Rough figures, taken from calculations and perturbed at random.

The approximate HSE E_b (positive if bound) for neutral pair from neutral constituents for the (Ca_Zr + Ti_Zr) complex in monoclinic ZrO2 (remark: the host may rearrange around Ca_Zr–Ti_Zr(0); the host may rearrange around Ca_Zr(0)) is about 0.45 eV.
For La on Ca's site next to interstitial H in CaF2 (Fm-3m), we find the approximate HSE E_b (positive if bound) for neutral pair from neutral constituents to be 3.90 eV.
Approximate HSE predicts the E_b (positive if bound) for neutral pair from neutral constituents for the (B_Si + N_O) complex in HfSiO4 (I41/amd, tetragonal) to be about 1.74 eV.
With approximate HSE, the E_b (positive if bound) for neutral pair from neutral constituents for the (Al_In + C_O) complex in cubic In2O3 is 0.79 eV.
In the approximate HSE description of Sr on La's site next to a vacancy of La in hexagonal La2O3 (P-3m1) (remark: the host may rearrange around Sr_La–v_La(0); the host may rearrange around v_La(0)), the E_b (positive if bound) for neutral pair from neutral constituents is about 0.7 eV.
In approximate HSE, the E_b (positive if bound) for neutral pair from neutral constituents associated with Si on Ga's site next to a vacancy of In in InGaZnO4 (P2/m, an ordered alloy) (remark: Si_Ga–v_In(0) can rearrange into a lower defect; Si_Ga–v_In can rearrange into a lower defect; the host may rearrange around v_In(0)) is 2.07 eV.
We consider F on O's site next to W on Hf's site in HfZrO4 (Pc, an ordered alloy), for which the approximate HSE E_b (positive if bound) for neutral pair from neutral constituents is about 0.64 eV.
Applied to the (Cl_C + Ti_Si) complex in 4H-SiC (P63mc, hexagonal), approximate HSE gives the E_b (positive if bound) for neutral pair from neutral constituents as about 1.32 eV.
With approximate HSE, the E_b (positive if bound) for neutral pair from neutral constituents for the (K_Sn + K_Sn) complex in alpha-SnO (P4/nmm, tetragonal) is -0.5 eV.
Approximate HSE | the (Zn_Ga + Va_In) complex in ZnGaInO4 (P2/m, monoclinic, alloy in an ordered configuration) (remark: Zn_Ga–v_In(0) can rearrange into a lower defect; the host may rearrange around Zn_Ga–v_In(0); Zn_Ga–v_In can rearrange into a lower defect; the host may rearrange around v_In(0)) | E_b (positive if bound) for neutral pair from neutral constituents | about 1.0 eV
The approximate HSE E_b (positive if bound) for neutral pair from neutral constituents for the (Li_Ga + Li_i) complex in monoclinic Ga2O3 is 3.8 eV.
In the case of the (O_N + P_N) complex in alpha-GaN, the E_b (positive if bound) for neutral pair from neutral constituents from approximate HSE is about 0.31 eV.
Estimated E_b (positive if bound) for neutral pair from neutral constituents for the (In_Zn + Sn_Zn) complex in wurtzite ZnO (approximate HSE): about -0.2 eV.
Property: E_b (positive if bound) for neutral pair from neutral constituents; system: the (Al_Si + Mg_Si) complex in β-Si3N4; approximate HSE value: about 0.4 eV.
Applied to B on N's site next to interstitial H in h-BN (P63/mmc), approximate HSE gives the E_b (positive if bound) for neutral pair from neutral constituents as about 3.04 eV.
Question: For the (N_O + Va_O) complex in rutile GeO2, what is the E_b (positive if bound) for neutral pair from neutral constituents in approximate HSE? Answer: about 1.04 eV.
For the (Va_O + Va_Sn) complex in rutile SnO2 (remark: v_O–v_Sn can rearrange into a lower defect; v_Sn(0) can rearrange into a lower defect; the host may rearrange around v_Sn(0); v_Sn can rearrange into a lower defect), the E_b (positive if bound) for neutral pair from neutral constituents at the approximate HSE level of theory is 4.36 eV.
The approximate HSE number for the E_b (positive if bound) for neutral pair from neutral constituents of F on O's site next to K on Sn's site in α-SnO (P4/nmm) is about 1.2 eV.
